Formula; Symmetry; Method; Result
Mn₂NbC₃; Immm; ML-r2SCAN, quasi-harmonic to first order; mean linear thermal expansion at 300 K by r2SCAN 8 10⁻⁶/K
SrTa4O11; P6322; ML-DFT-r2SCAN; mean linear thermal expansion at 300 K 5 ppm/K
Nb₄As₃PRh₄; Pnma; ML-r2SCAN, quasi-harmonic to first order; mean linear thermal expansion at 300 K by r2SCAN 9 10⁻⁶/K
ZnCuAu2; P42/mnm; ML-DFT-r2SCAN; mean linear thermal expansion at 300 K 18 ppm/K